Estimated by a model fitted to DFT

We ran ML-predicted r2SCAN+rVV10 on HoMg (100) with a WP$_{2}$ (010) overlayer and found that its interface separation energy is 3.52 J/m².
When Dy (0001) with a Ho (0001) overlayer is calculated with ML-predicted r2SCAN+rVV10, the interface separation energy is 2.39 J/m².